# ML estimates for real and hypothetical materials (not first-principles results)

Compound  Space group  Case  Method  Remark  Result
orthorhombic CuHg2Se3  Imm2  -  ML-r²SCAN  -  formation energy -0.21 eV atom⁻¹
Ca4GeSi  R-3m  (10-17) surface  ML-r2SCAN+rVV10  -  ionization potential 2.86 eV
amorphous Sb27Te57Se16  -  -  ML-r2SCAN+D3  a learned potential made the glass  ΔEf -0.01 eV atom⁻¹
interface between amorphous Lu2O3 and 3C-SiC  -  -  ML-r2SCAN with hybrid band edges  a learned potential made the glass; this method failed a lab check  electron barrier height 2.71 eV
orthorhombic CaCuF4  Cmc2_1  migration of the Ca vacancy, ion charge: 2, path: the easiest  ML-HSE06 on a learned potential's paths  -  migration barrier 1.00 eV
trigonal La3ScAl2O9  P-3m1  -  ML-r²SCAN  -  electronic contribution to the dielectric constant from r2SCAN 4.55
orthorhombic ZrInTe3Pd5F4  Cmmm  Vac(F)^{0}, F-rich  ML-GGA-PBEsol  -  formation energy 4.73 eV
rhombohedral cadmium hafnate  R-3  -  ML-r²SCAN  without LO-TO splitting  highest phonon wavenumber at q = 0 (without LO–TO splitting) 659 cm-1
GaAsSb (Sb content 93.75%)/In0.375Al0.125Ga0.5As0.5625P0.4375 heterojunction on a (110) GaAs substrate  -  -  ML-HSE06 with spin–orbit coupling  this method failed a lab check  valence band offset (first layer relative to the second layer) 1.26 eV
AlB2  P63/mmc  (10-10) surface  ML-RPBE  -  energy of hydrogen adsorption with the revised Perdew–Burke–Ernzerhof (RPBE) functional -0.43 eV
trigonal Sc3BeB3S  P3m1  (10-12) slab  an ML model of the study of adsorption in HSE06+D4 (starting from r2SCAN+rVV10's structures)  -  HSE06+D4 adsorption energy of oxygen -3.13 eV
triclinic silver pyrotungstate  P-1  Dy(W)  ML-HSE  further charges may be stable; 4f levels left out  (-1/0) CTL above the VBM 0.60 eV